Learned estimates of DFT results for real and hypothetical materials:

| compound | space group | system | functional | ΔE for site exchange of a nearby atom pair [eV] |
|---|---|---|---|---|
| BaScSb | P4/nmm, no. 129 | antimony–scandium anti-site defect pair, charge: 0 | ML-r²SCAN+rVV10 | 3.25 |
| NaZn₃C₇ | C2/m, no. 12 | sodium–carbon anti-site defect pair, charge: 0 | ML-DFT (r2SCAN) | 4.07 |
| TaSbO₅ | Pnma, no. 62 | tantalum–antimony anti-site defect pair, charge: 0 | ML-DFT (r2SCAN) | 0.23 |
| Na₂ZnP₂O₇ | P2₁/c, no. 14 | zinc–sodium anti-site defect pair, charge: 0 | ML-DFT (r2SCAN) | 1.25 |
| Sc₄RuIn | F-43m, no. 216 | indium–ruthenium anti-site defect pair, charge: 0 | ML-DFT (r2SCAN) | 1.30 |
| Sr2Pd4ZnSb3 | P-4m2 | Zn and Pd on each other's sites, charge: 0 | ML-DFT (r2SCAN) | 0.47 |
| CuC₈ | Pmmm, no. 47 | carbon–copper anti-site defect pair, charge: 0 | ML-DFT (r2SCAN) | 4.48 |
| YCu₂As₂ | P-3m1, no. 164 | yttrium–copper anti-site defect pair, charge: 0 | ML-DFT (r2SCAN) | 2.96 |
| Ba₂AlMg₂ | C2/m, no. 12 | aluminum–magnesium anti-site defect pair, charge: 0 | ML-DFT (r2SCAN) | 0.09 |
| ScFeO₃ | Pnma, no. 62 | iron–scandium anti-site defect pair, charge: 0 | ML-r²SCAN+U | 1.41 |
| Ca2Mg2SiGe | P-3m1 | Mg and Si on each other's sites, charge: 0 | ML-DFT (r2SCAN) | 2.42 |
| SnSe | P2/m, no. 10 | tin–selenium anti-site defect pair, charge: 0 | ML-r²SCAN+rVV10 | 2.30 |
| UNiAl | P-62m, no. 189 | uranium–nickel anti-site defect pair, charge: 0 | ML-DFT (r2SCAN) | 2.74 |
| LaPtGe | I4₁md, no. 109 | platinum–germanium anti-site defect pair, charge: 0 | ML-DFT (r2SCAN) | 0.67 |
| SrSn | Cmcm, no. 63 | strontium–tin anti-site defect pair, charge: 0 | ML-DFT (r2SCAN) | 3.86 |
| Ca₄Cu₃Bi₄Au | F-43m, no. 216 | copper–bismuth anti-site defect pair, charge: 0 | ML-r²SCAN+rVV10 | 2.82 |
| ZrCu₄In | F-43m, no. 216 | indium–copper anti-site defect pair, charge: 0 | ML-DFT (r2SCAN) | 1.12 |
| Ni₃VO₅ | C2/m, no. 12 | vanadium–nickel anti-site defect pair, charge: 0 | ML-r²SCAN+U | 1.33 |
| ordered Hg₀.₂₅Zn₀.₇₅Te | P-4m2, no. 115 | zinc–mercury anti-site defect pair, charge: 0 | ML-r²SCAN+rVV10 | -0.05 |
| CoRhP | P4/nmm | P and Rh on each other's sites, charge: 0 | ML-DFT (r2SCAN) | 3.95 |
| IrRu2 | Cmcm | Ru and Ir on each other's sites, charge: 0 | ML-DFT (r2SCAN) | 0.05 |
| Hf2Ni2Sn | P4/mbm | Ni and Sn on each other's sites, charge: 0 | ML-DFT (r2SCAN) | 2.36 |
| ordered ZnTe₀.₂₅Se₀.₇₅ | R3m, no. 160 | tellurium–zinc anti-site defect pair, charge: 0 | ML-r²SCAN+rVV10 | 4.91 |
| Sr8Ti6Al7 | I4/mcm | Al and Sr on each other's sites, charge: 0 | ML-DFT (r2SCAN) | 1.67 |